Estimates from a network trained on simulations for known or invented materials.

Ca2Cu4InSn3 (P-4m2, no. 115); ML-r2SCAN; minimum plasma frequency 5.29 eV
SrLaAg3 (Cmcm, no. 63); ML-r2SCAN; minimum plasma frequency 2.80 eV
Nb2Ag4Sc3C3 (P42/mcm, no. 132); ML-r2SCAN; minimum plasma frequency 1.96 eV
Zr3Te2Se2 (C2/m, no. 12); ML-r2SCAN; minimum plasma frequency 1.76 eV
TiTaNi6 (P-6m2, no. 187); ML-r2SCAN; minimum plasma frequency 2.44 eV
Pd8YIn2 (C2/m, no. 12); ML-r2SCAN; minimum plasma frequency 3.87 eV
NiFe2Pt (I-4m2, no. 119); ML-r2SCAN; minimum plasma frequency 5.96 eV
Ba6Ni5As (Immm, no. 71); ML-r2SCAN; minimum plasma frequency 1.25 eV